# A fitted model's guesses for possibly hypothetical materials

In<sub>2</sub>S<sub>9</sub>Sc<sub>6</sub>Se<sub>3</sub> (P1) by ML-HSE06+D3 => predicted band-gap energy 2.11 eV
potassium sulfide (K<sub>3</sub>S<sub>4</sub>) (Fd-3m), (331) facet by ML-BEEF-vdW, on RPBE's structures => E<sub>ads</sub> of CO (BEEF-vdW) -0.39 eV
ScIr/GaAs (001) interface by ML-r2SCAN with HSE06 band edges (remark: this method failed a lab check) => electron injection barrier 0.42 eV
N<sub>3</sub>SbTh<sub>3</sub> (R-3) by ML-DFT (r2SCAN) => static dielectric constant κ 26.1
single-layer PbI<sub>2</sub> in contact with NbSe<sub>2</sub> by ML-r2SCAN+rVV10 => work of adhesion W<sub>adh</sub> for rigid separation 0.20 J/m²
Mg2CdF6 (Pbcn) by ML-r2SCAN+rVV10 => formation energy from the elements -3.41 eV atom⁻¹
CdNpO<sub>10</sub>P<sub>2</sub>Y<sub>6</sub> (P1), neutral cadmium monovacancy, Cd-rich by ML-DFT (r2SCAN) => E<sub>form</sub> 0.82 eV
interface of GaSb with In<sub>x</sub>Ga<sub>1−x</sub>As (x = 0.1875) grown on In<sub>0.045</sub>Ga<sub>0.955</sub>As(001) by ML-HSE06 + SOC (remark: this method failed a lab check) => hole barrier from the first layer into the second layer 1.07 eV